These calculated values have been blurred a little, so none is exact

approximate DFT-HSE06 predicts that the nitrogen–arsenic complex (N_{i}–As_{Si}) in 4H-carborundum (remark: N_i can rearrange into a lower defect) has a binding energy (As_{Si}^• + N_{i}^× -> (As_{Si}–N_{i})^•, positive means attraction) of -0.03 eV.
approximate DFT-HSE06 predicts that Lu on Hf's site next to S on O's site in monoclinic HfO2 [P21/c] (remark: Lu_Hf–S_O(+7) may not be converged; the host may rearrange around Lu_Hf–S_O(+5); Lu_Hf–S_O(+5) may not be converged; a level of Lu_Hf–S_O may be missing) has a (7+/5+) thermodynamic transition level above the valence band edge of 0.24 eV.